Rough figures, taken from calculations and perturbed at random.

In approximate r²SCAN+rVV10 with HSE06 band edges, the valence-band edge of RbSmS$_2$ above that of AlO$_2$H associated with a rhombohedral RbSmS$_2$(10$\bar{1}$4)/orthorhombic AlO$_2$H(100) stack (remark: 4f levels left out) is 2.83 eV.
For a system consisting of a vertical SnSb$_2$Te$_4$/PbI$_2$ heterostructure of monolayers (remark: this method failed a lab check: barrier for holes), the approximate r²SCAN+rVV10 with HSE06 band edges valence-band edge of PbI$_2$ above that of SnSb$_2$Te$_4$ is about -2.05 eV.
The approximate HSE06 hybrid DFT value of the shift in band alignment of silicon with respect to Si$_{0.75}$Ge$_{0.25}$ for N substituting for Ge or Si at the Si/Si$_{0.75}$Ge$_{0.25}$(001) interface (at a coverage of 1.66 × 10¹⁴ atoms cm⁻²) (remark: another sort of site lies lower; the alloy is an ordered stand-in; a nearly equal site gives another shift) is -0.06 eV.
In the case of Ga on Hf's site next to W on Hf's site in HfZrO4 (Pc, an ordered alloy) (remark: some electrons of Ga_Hf–W_Hf(-4) may be the host's own; a level of Ga_Hf–W_Hf may be missing), the metastable charge-state transition level (-3/-4) referenced to the VBM from approximate HSE06 hybrid DFT is 4.7 eV.
The ΔE$_{seg}$ (deepest site) that approximate r2SCAN meta-GGA assigns to Li solute in Ti at 550 K is about -0.22 eV.
What does approximate HSE06 hybrid DFT give for the charge-state transition level (+2/+1) referenced to the VBM of the N–La complex (N$_{\mathrm{O}}$–La$_{\mathrm{Zr}}$) in monoclinic ordered Hf$_{0.5}$Zr$_{0.5}$O$_2$ (Pc, No. 7, atomically ordered alloy)? 1.22 eV.
Note that the approximate HSE06 hybrid DFT pairing energy (neutral defects, > 0 is attractive) for the H–C complex (H$_{\mathrm{i}}$–C$_{\mathrm{S}}$) in tungstenite (WS$_2$) (P6$_3$/mmc, No. 194) is 3.50 eV.
Result for C on O's site next to interstitial H in HfZrO4 (Pc, an ordered alloy), approximate HSE06 hybrid DFT level, metastable charge-state transition level (0/-1) under the CBM: 2.27 eV.
Within approximate r2SCAN meta-GGA, the ΔE$_m$ ([0 1 0] direction) for Cl migration by the interstitial mechanism in Al2O3 (C2/m, θ-phase, charge -1) comes to about 0.76 eV.
Density functional theory with approximate HSE06 hybrid DFT puts the charge-state transition level (+1/0) referenced to the VBM for the Cu–Mg complex (Cu$_{\mathrm{i}}$–Mg$_{\mathrm{Al}}$) in α-Al$_2$O$_3$ (remark: Mg_Al–Cu_i can rearrange into a lower defect) at about 2.73 eV.
For the vacancy–As complex (V$_{\mathrm{C}}$–As$_{\mathrm{Si}}$) in 4H-SiC (remark: at or just beyond a band edge in HSE06), we find the approximate HSE06 hybrid DFT charge-state transition level (-1/-2) under the CBM to be 0.32 eV.
As for a cubic BaSnO$_3$(100)/cubic ScPtSb(100) stack, the valence-band edge of BaSnO$_3$ above that of ScPtSb with approximate r²SCAN+rVV10 with HSE06 band edges comes out at -3.4 eV.
For a system consisting of the Ir Σ11(113) grain boundary with P substituted at the tight site, the approximate r²SCAN (Ansatz, on a learned potential's structure, mesh ang: 24, spin orbit: True) energy of segregation per defect is about -1.5 eV.
In this work, the valence-band edge of InAs above that of HfO$_2$ for a cubic InAs(110)/cubic HfO$_2$(110) stack at the approximate r²SCAN+rVV10 with HSE06 band edges level is about 2.24 eV.
With the approximate r²SCAN+rVV10 with HSE06 band edges functional, the Schottky barrier to the valence band for a tetragonal TaMoN(001) contact to tetragonal SrAu$_2$O$_4$(101) (remark: this method failed a lab check: a barrier's change between two metals on one substrate) works out to about 2.4 eV.
For the Mo–C complex (Mo$_{\mathrm{In}}$–C$_{\mathrm{O}}$) in bixbyite In$_2$O$_3$ (remark: a level of C_O–Mo_In may be missing), the pairing energy (neutral defects, > 0 is attractive) at the approximate HSE06 hybrid DFT level of theory is about 2.28 eV.
For migration of the Si$_{\mathrm{Co}}$–V$_{\mathrm{Co}}$ pair in hexagonal Co (P6$_3$/mmc, No. 194, hcp), the approximate r2SCAN meta-GGA 2D migration barrier in the (0 0 1) plane is about 0.66 eV.
